At the ML-r2SCAN level, Ge2Cr6Mo (space group P-3m1) shows a plasma frequency of 2.34 eV.
According to ML-r²SCAN+U, La2CoCrO6 (space group P21/c) has an energy of formation of -2.90 eV per atom.
At the ML-HSE06 level, BaAmBi2PbF15 (space group C2/m) shows a predicted band gap of 3.15 eV.
At the ML-r2SCAN level, Re and Ge on each other's sites in NdRe4Ge2 (space group Pnnm) (charge: 0) shows an energy to exchange two nearby atoms of 2.51 eV.